Estimates for ideal, clean interfaces

ML-r2SCAN+rVV10 run on R32 Ni3Se2(10-11) on P6/mmm ThNi2(0001) finished: work of separation = 2.2 J m⁻²
ML-r2SCAN+rVV10 run on Fm-3m Yb(111) on P63/mcm Zr5Al3C(10-11) finished: work of separation = 2.07 J m⁻²
ML-r2SCAN+rVV10 run on Pm-3m BaNbO3(100) on I4mm BaSrTi2O6(110) [perovskite (100)] (remark: this method failed a lab check: work of separation) finished: work of separation = 3.01 J m⁻²
ML-r2SCAN+rVV10 run on Pmmn RuB2(110) on I4mm BaSrTi2O6(100) [perovskite (110)] (remark: this method failed a lab check: work of separation) finished: work of separation = 1.94 J m⁻²
ML-r2SCAN+rVV10 run on I4/mmm Sr4As2O(001) on R-3c RhF3(10-14) finished: work of separation = 3.12 J m⁻²
ML-r2SCAN+rVV10 run on P42/mnm RuO2(100) on Fm-3m AgCl(110) (remark: this method failed a lab check: work of separation) finished: work of separation = 1 J m⁻²
ML-r2SCAN+rVV10 run on Pm-3m RuAl(100) on Pmn21 Cu2CdSiSe4(010) (remark: this method failed a lab check: work of separation) finished: work of separation = 2.74 J m⁻²
ML-r2SCAN+rVV10 run on Pmmn Cu3Ge(100) on Pm-3m ErMg(111) finished: work of separation = 2.64 J m⁻²
ML-r2SCAN+rVV10 run on P63/mmc AuSn(0001) on Fm-3m Th(111) finished: work of separation = 2.94 J m⁻²
ML-r2SCAN+rVV10 run on Cmcm TaB(111) on I-42d AgInSe2(110) (remark: this method failed a lab check: work of separation) finished: work of separation = 1.68 J m⁻²
ML-r2SCAN+rVV10 run on I4/mmm HfH2(112) on C2/m Nb2Se(100) finished: work of separation = 1.9 J m⁻²
ML-r2SCAN+rVV10 run on Cmcm TaB(010) on Fm-3m KI(100) (remark: this method failed a lab check: work of separation) finished: work of separation = 0.53 J m⁻²
ML-r2SCAN+rVV10 run on I41/a CaZnF4(001) on P42/mbc SeO2(100) finished: work of separation = 0.5 J m⁻²
ML-r2SCAN+rVV10 run on Pm-3m CuAu3(110) on P-3m1 Ba3MgNb2O9(10-12) (remark: this method failed a lab check: work of separation) finished: work of separation = 1.22 J m⁻²
ML-r2SCAN+rVV10 run on Fm-3m Pt(100) on P63/mmc Nb2GaC(0001) finished: work of separation = 6.69 J m⁻²
ML-r2SCAN+rVV10 run on I4/mmm Mn2Au(001) on P4/nmm PrOI(001) (remark: this method failed a lab check: work of separation) finished: work of separation = 0.35 J m⁻²
ML-r2SCAN+rVV10 run on V(110)/YB6(111) interface (remark: this method has passed no lab check, and failed one on pairs that react) finished: work of separation = 4.05 J m⁻²
ML-r2SCAN+rVV10 run on Fd-3m YRh2(110) on Fd-3m PrPt2(110) finished: work of separation = 4.22 J m⁻²
ML-r2SCAN+rVV10 run on P42/mnm RuO2(100) on I4/mmm OsAl2(001) (remark: this method failed a lab check: work of separation) finished: work of separation = 2.91 J m⁻²
ML-r2SCAN+rVV10 run on P21/c Ba2Bi2O5(10-1) on Fm-3m PbF2(111) finished: work of separation = 0.5 J m⁻²
ML-r2SCAN+rVV10 run on Cmcm HfSi2(010) on P63/mmc Tl(10-10) finished: work of separation = 1.73 J m⁻²
ML-r2SCAN+rVV10 run on I41md NbP(101) on P3121 BiPO4(0001) (remark: this method failed a lab check: work of separation) finished: work of separation = 1.2 J m⁻²
ML-r2SCAN+rVV10 run on Pm-3m RuAl(110) on P4/mmm CuAu(001) finished: work of separation = 3.8 J m⁻²
ML-r2SCAN+rVV10 run on Pt(001)/Sb2O3(100) interface (remark: this method failed a lab check: a work of adhesion's change between two substrates) finished: work of separation = 0.98 J m⁻²